A machine-learned model estimated all of the following values to approximate the stated functional; they are not calculations or measurements. Some random noise has been added.

The short answer is that the ML-estimated r2SCAN segregation energy per atom (most stable interface position minus a position inside the semiconductor) for one W atom in an interstitial position at the plane of contact between Na (bcc) and Si(110) (remark: an idealized interface) is -1.58 eV.
In this work, the dopant segregation energy for one Nb atom in an interstitial position at the boundary between Si(111) and a film of CuZn (remark: an idealized interface) at the ML-estimated r2SCAN level is -0.98 eV.
For the Zr_i defect placed at the Ti2AlN-on-Si(110) interface (remark: an idealized interface), ML-estimated r2SCAN gives the dopant segregation energy as about -2.7 eV.
With ML-estimated r2SCAN, the segregation energy (best interface site versus semiconductor bulk, negative values favour pile-up) for N on a host lattice site at the boundary between Si(001) and a film of Ni2B (remark: an idealized interface) is -2.5 eV.
For the ZrGe (FeB type)/Si(111) heterointerface hosting the Sb-on-Si substitution (remark: an idealized interface), ML-estimated r2SCAN gives the interface segregation energy (referenced to the dopant inside the semiconductor, negative if the best interface site attracts it) as about -1.2 eV.
